a-Ge17Sb40Te28Se15 (at.%) was studied in ML-r²SCAN+rVV10 (remark: a learned potential made the glass), where its per-atom formation energy equals 0.0 eV per atom.
Within ML-r²SCAN+rVV10, a-Si22P17S61 (at.%) (remark: a learned potential made the glass) is found to have a per-atom formation energy of -0.5 eV per atom.